ML-r²SCAN gives amorphous Si53Ta25Al15Y7 oxynitride with 17% N (remark: a learned potential made the glass) a formation energy of -2.63 eV/atom.
ML-r2SCAN+U and HSE06 predicts that CoFeNb$_2$Ta$_2$O$_{12}$ (No. 65) has an electronic permittivity of 5.16.
ML-r2SCAN+rVV10 gives Rh in dilute solid solution in aluminum (No. 12) a heat of solution from its element of -2.17 eV.
ML-r2SCAN+rVV10 with HSE06 band edges predicts that an AuAl$_2$(111) contact to ML GaSe (remark: this method failed a lab check) has an electron barrier of 0.74 eV.
ML-r²SCAN gives a (11-20) slab of Zn$_2$Ba$_3$ (No. 148) a work function of 2.31 eV.
ML-r²SCAN predicts that MoNi$_3$Nd$_2$O$_9$ (No. 3) has a formation energy of -2.30 eV per atom.
ML-r²SCAN gives Ni7Ga12 (P-1) a predicted band gap of 0.00 eV.
ML-r2SCAN with HSE06 band edges gives Lu vacancy in Be2(Lu2O4)Cl2·2H2O (C2/m) (remark: further charges may be stable) a transition level above valence band (+1/0) of 1.38 eV.
ML-HSE gives HfCuP$_2$Ru$_3$Au (No. 8) a predicted band gap of 0.00 eV.
ML-r²SCAN predicts that a (20-1) slab of OsScCa$_2$O$_6$ (No. 12) has a surface energy of 1.55 J/m².
ML-r2SCAN+rVV10 with HSE06 band edges gives Sn(100)/CuAlO$_2$(01−12) (delafossite structure) an electron barrier of 1.56 eV.
ML-r2SCAN+rVV10 gives amorphous As21Sb20Te59 (remark: a learned potential made the glass) a formation energy of 0.07 eV/atom.
ML-r2SCAN+rVV10 gives In$_3$Te$_4$Se (No. 166) a predicted band gap of 0.00 eV.
ML-HSE06 + spin-orbit coupling predicts that an Al$_{0.1875}$Ga$_{0.8125}$As/Al$_{0.75}$Ga$_{0.25}$As$_{0.625}$P$_{0.375}$ heterostructure on Ge(110) (remark: this method failed a lab check) has an electron barrier from the first layer into the second of -0.01 eV.
ML-r²SCAN predicts that Al in dilute solid solution in ruthenium (No. 194) has a heat of solution from its element of -0.64 eV.
an ML model of a learned potential gives glassy Ge$_{11}$As$_{20}$Te$_{27}$S$_{42}$ (at.%) a density of 3.85 g/cm³.